Task: estimate the ML-r²SCAN result for Cr3Y4La2As9 (space group R-3m).
Answer: 700–1350 nm absorption cross section per volume of a sphere in water in the small-particle limit 4.64 μm²/μm³

Task: estimate the ML-r²SCAN result for Al5ZnLa5 (space group P-6m2).
Answer: 700–1350 nm absorption cross section per volume of a sphere in water in the small-particle limit 3.78 μm²/μm³

Task: estimate the ML-r²SCAN result for Mg2ScInSb2Pd11 (space group Immm).
Answer: 700–1350 nm absorption cross section per volume of a sphere in water in the small-particle limit 5.08 μm²/μm³

Task: estimate the ML-r²SCAN result for Ni2HoSi3 (space group I4/mmm).
Answer: 700–1350 nm absorption cross section per volume of a sphere in water in the small-particle limit 7.23 μm²/μm³

Task: estimate the ML-r²SCAN result for NiPdSc (space group P-62m).
Answer: 700–1350 nm absorption cross section per volume of a sphere in water in the small-particle limit 4.90 μm²/μm³

Q: What does ML-r²SCAN give for InRuCa2 (space group R3m)?
A: The 700–1350 nm absorption cross section per volume of a sphere in water in the small-particle limit is 7.38 μm²/μm³.

Task: estimate the ML-r²SCAN result for Hf2Ce4AsS2N2 (space group P2).
Answer: 700–1350 nm absorption cross section per volume of a sphere in water in the small-particle limit 7.35 μm²/μm³

Task: estimate the ML-r²SCAN result for Pt2VNb (space group P4/mmm).
Answer: 700–1350 nm absorption cross section per volume of a sphere in water in the small-particle limit 3.59 μm²/μm³

Task: estimate the ML-r²SCAN result for Sc2ZrZn3 (space group Fmmm).
Answer: 700–1350 nm absorption cross section per volume of a sphere in water in the small-particle limit 5.64 μm²/μm³

Task: estimate the ML-r²SCAN result for SnTi4C2O (space group P-6m2).
Answer: 700–1350 nm absorption cross section per volume of a sphere in water in the small-particle limit 5.69 μm²/μm³

Q: What does ML-r²SCAN give for V3PdCa (space group Pnma)?
A: The 700–1350 nm absorption cross section per volume of a sphere in water in the small-particle limit is 4.55 μm²/μm³.

Q: What does ML-r²SCAN+rVV10 give for Y8BC2Cl10 (space group P-4m2)?
A: The 700–1350 nm absorption cross section per volume of a sphere in water in the small-particle limit is 9.5 μm²/μm³.